crystal, space group, system, theory, E_vac − E_VBM [eV]
LiAg23S8F8, P1, (110)-oriented surface, ML-DFT (r2SCAN), 5.7
ThSi2O6, P-31m, (10-11)-oriented surface, ML-DFT (r2SCAN), 7.1
Hf(CO3)2, P-3, (10-10)-oriented surface, ML-r²SCAN+rVV10, 8.4
CuIn2PAs4, Pmn21, (110)-oriented surface, ML-r²SCAN+rVV10, 4.8
Na3P, P63/mmc, (10-11) surface, ML-DFT (r2SCAN), 2.5
LiSrSbS3, P21/c, (11-1)-oriented surface, ML-DFT (PBEsol), 4.9
Tl5SbO5, Cmc21, (101)-oriented surface, ML-DFT (r2SCAN), 4.8
BeInAsTe, I212121, (010) surface, ML-DFT (r2SCAN), 5.2
ordered Si0.5Ge0.5O2, Cmmm, (151)-oriented surface, ML-DFT (r2SCAN), 8.0
potassium bismuth sulfide (KBiS2), C2/m, (001)-oriented surface, ML-r²SCAN+D4, 3.9
SrZnGeTe4, Ama2, (110)-oriented surface, ML-DFT (r2SCAN), 5.6
ordered ZnTe0.8Se0.2, I-4, (100)-oriented surface, ML-DFT (r2SCAN), 5.5
Ni3(PO4)2, P21/c, (100)-oriented surface, ML-r²SCAN+U, 7.7
Tl4PbS3(S2), P-1, (101) surface, ML-DFT (r2SCAN), 4.7
lanthanum aluminum oxide (LaAlO3), C2/m, (100)-oriented surface, ML-DFT (PBEsol), 5.8
barium molybdenum oxide (BaMoO4), I41/a, (001)-oriented surface, ML-r²SCAN+rVV10, 7.2
K2Zn3SiP4, Ibam, (110) surface, ML-DFT (r2SCAN), 3.2
Cu2CdSiTe3S, Cm, (010) surface, ML-r²SCAN+rVV10, 5.2
potassium nitride (KN3), I4/mcm, (112)-oriented surface, ML-DFT (r2SCAN), 5.0
La2SiO4, P21, (001)-oriented surface, ML-DFT (r2SCAN), 3.3
cesium scandium neptunium telluride (Cs2Sc2NpTe6), C2/m, (10-1)-oriented surface, ML-r²SCAN+rVV10, 4.5
SrZnOSe, R3m, (20-25)-oriented surface, ML-r²SCAN+rVV10, 4.8
LiGa4P3TeS, P1, (011) surface, ML-r²SCAN+rVV10, 5.6
LiAlSi2As4, P-42c, (103)-oriented surface, ML-DFT (r2SCAN), 5.1
Ag3PS4, Pmn21, (010) surface, ML-DFT (r2SCAN), 5.7
BiGeTe3, P-31m, (0001)-oriented surface, ML-DFT (r2SCAN), 5.3
NiAl2O4, Imma, (103) surface, ML-DFT (r2SCAN), 5.8
AsBiO4, C2/c, (101)-oriented surface, ML-r²SCAN+rVV10, 7.1
KMg2I4Br, I4/mcm, (101)-oriented surface, ML-DFT (r2SCAN), 6.4
ordered BaTe0.5S0.5, P63/mmc, (10-13)-oriented surface, ML-r²SCAN+rVV10, 4.2
LiInAlC2N5, P21, (10-1) surface, ML-DFT (r2SCAN), 5.7
radium uranium titanium oxide (Ra2UTiO6), I4/mmm, (001)-oriented surface, ML-DFT (r2SCAN), 1.5